Machine-learning estimates, not calculations

{"formula": "GaGeTe(0001)/Ba2ZnBi2(110) interface", "xc": "ML-predicted r2SCAN+rVV10", "work of separation [J/m²]": 0.35}
{"formula": "TaB(001)/Au(100) interface", "xc": "ML-predicted r2SCAN+rVV10", "work of separation [J/m²]": 3.38}
{"formula": "Al(111)/Nb5Ge3(101) interface", "xc": "ML-predicted r2SCAN+rVV10", "work of separation [J/m²]": 2.95}
{"formula": "CuS(0001)/Mo3B2(100) interface", "xc": "ML-predicted r2SCAN+rVV10", "work of separation [J/m²]": 4.28}
{"formula": "NbGe2(0001)/Bi2Te2S(0001) interface", "xc": "ML-predicted r2SCAN+rVV10", "remark": "this method failed a lab check: work of separation", "work of separation [J/m²]": 0.85}
{"formula": "Cmcm NiB(010) on F-43m ZnSe(110)", "xc": "ML-predicted r2SCAN+rVV10", "remark": "this method failed a lab check: work of separation", "work of separation [J/m²]": 0.78}
{"formula": "I4/mcm W2B(211) on P6/mmm BaAg5(10-10)", "xc": "ML-predicted r2SCAN+rVV10", "work of separation [J/m²]": 2.36}
{"formula": "WN(10-10)/PbSe(110) interface", "xc": "ML-predicted r2SCAN+rVV10", "remark": "this method failed a lab check: work of separation", "work of separation [J/m²]": 0.63}
{"formula": "Rh(100)/CuAu(110) interface", "xc": "ML-predicted r2SCAN+rVV10", "work of separation [J/m²]": 4.14}
{"formula": "Cu15Si4(110)/FeCo(110) interface", "xc": "ML-predicted r2SCAN+rVV10", "work of separation [J/m²]": 3.55}
{"formula": "BaPd(010)/Ca3GeO(121) interface", "xc": "ML-predicted r2SCAN+rVV10", "remark": "this method failed a lab check: work of separation", "work of separation [J/m²]": 0.67}
{"formula": "P4/mmm FePt(001) on I-42d ZnSiAs2(100)", "xc": "ML-predicted r2SCAN+rVV10", "remark": "this method failed a lab check: work of separation", "work of separation [J/m²]": 2.71}
{"formula": "R-3m UO2F2(0001) on R-3m TlBiS2(0001)", "xc": "ML-predicted r2SCAN+rVV10", "work of separation [J/m²]": 0.26}
{"formula": "SrAg5(0001)/NbGa3(101) interface", "xc": "ML-predicted r2SCAN+rVV10", "work of separation [J/m²]": 2.18}
{"formula": "LuS(100)/SrTl(100) interface", "xc": "ML-predicted r2SCAN+rVV10", "work of separation [J/m²]": 1.12}
{"formula": "rhombohedral Al2O3(0001)/CaGa2As2(10-14) interface", "xc": "ML-predicted r2SCAN+rVV10", "work of separation [J/m²]": 1.4}
{"formula": "LaPb3(110)/CaF2(111) interface", "xc": "ML-predicted r2SCAN+rVV10", "remark": "this method failed a lab check: work of separation", "work of separation [J/m²]": 0.52}
{"formula": "YB12(111)/Te2O5(100) interface", "xc": "ML-predicted r2SCAN+rVV10", "remark": "this method failed a lab check: work of separation", "work of separation [J/m²]": 2.53}
{"formula": "Fm-3m Au(111) on Fd-3m MgRh2O4(111)", "xc": "ML-predicted r2SCAN+rVV10", "remark": "this method failed a lab check: work of separation", "work of separation [J/m²]": 1.83}
{"formula": "Ni3B(001)/TbVO4(110) interface", "xc": "ML-predicted r2SCAN+rVV10", "remark": "this method failed a lab check: work of separation", "work of separation [J/m²]": 1.6}
{"formula": "F-43m AlSb(100) on Pa-3 RuTe2(100)", "xc": "ML-predicted r2SCAN+rVV10", "work of separation [J/m²]": 1.55}
{"formula": "NbP(001)/TaSi2(10-11) interface", "xc": "ML-predicted r2SCAN+rVV10", "work of separation [J/m²]": 4.02}
{"formula": "Hf2Si(211)/NbIr3(110) interface", "xc": "ML-predicted r2SCAN+rVV10", "work of separation [J/m²]": 5.76}
{"formula": "P4132 Mo3Al2C(110) on R-3m Pt2Te3(0001)", "xc": "ML-predicted r2SCAN+rVV10", "work of separation [J/m²]": 1.5}